These calculated values have been blurred a little, so none is exact.

We consider Al migration by the interstitial mechanism in YF3 (Pnma, orthorhombic, charge +1), for which the approximate r2SCAN upper bound for the barrier height of long-range 3-D migration is 0.77 eV.
Within approximate r2SCAN, the metastable (-/2-) double acceptor level above the valence band for a pair made of phosphorus at the silicon position and phosphorus at the silicon position in beta-Si3N4 (#176) comes to 4.08 eV.
The pair binding energy (Zn_Al^- + V_Al^2- ⇌ (Zn_Al-V_Al)^3-, > 0 is attractive) obtained with approximate PBE0 for a pair made of zinc at the aluminum position and an aluminum-site vacancy in α-Al2O3 (#167) (remark: Zn_Al–v_Al can rearrange into a lower defect; v_Al can rearrange into a lower defect) is about -0.09 eV.
The approximate r²SCAN+rVV10 with HSE06 band edges result for the valence band step from ZnCN2 to KMgF3 of a potassium magnesium fluoride (110)/zinc cyanamide (110) junction is about -4.14 eV.
Checked the approximate HSE06 pair binding energy (P_Se^- + V_Se^0 ⇌ (P_Se-V_Se)^-, > 0 is attractive) for a pair made of phosphorus at the selenium position and a selenium-site vacancy in 2H-WSe2 and got about -0.1 eV.
What does approximate r2SCAN give for the pair binding energy (N_O^0 + Li_i^+ ⇌ (N_O-Li_i)^+, > 0 is attractive) of a pair made of nitrogen at the oxygen position and lithium at an interstitial site in ZnO? about 0.4 eV.
Result for Ga in place of Ge or Si at the interface of Ge on Si0.25Ge0.75(001) (1.59×10¹⁴ per cm²) (remark: the alloy is an ordered stand-in), approximate r2SCAN level, segregation energy from bulk Ge: 0.07 eV.
The approximate HSE06 data give the (3-/4-) transition level above the valence band for a pair made of magnesium at the silicon position and magnesium at the silicon position in beta-Si3N4 (remark: Mg_Si–Mg_Si(-4) may not be converged) as 3.36 eV.
The energy of the substitutional solute deep inside the Si region, relative to the primary interface site obtained with approximate r2SCAN for an interfacial Mg_Ge or Mg_Si defect in the Ge/Si(111) heterostructure (sheet concentration of 1.95×10¹⁴ atoms/cm²) is 1.00 eV.
The segregation energy from bulk Ge that approximate r2SCAN assigns to Li as an interstitial at the interface of Si0.5Ge0.5 on Ge(001) (1.55×10¹⁴ per cm²) (remark: the alloy is an ordered stand-in) is -0.07 eV.
The metastable (4-/5-) transition level below the conduction band that approximate HSE06 assigns to a pair made of fluorine at the oxygen position and a silicon-on-hafnium antisite defect in zircon-type HfSiO4 (remark: F_O–Si_Hf(-5) can rearrange into a lower defect; some electrons of F_O–Si_Hf(-5) may be the host's own; F_O–Si_Hf(-5) may not be converged) is about 1.0 eV.
Evaluating the (2+/0) transition level above the valence band for a pair made of germanium at the yttrium position and germanium at the yttrium position in cubic Y2O3 (#206) with approximate r2SCAN gives 2.72 eV.
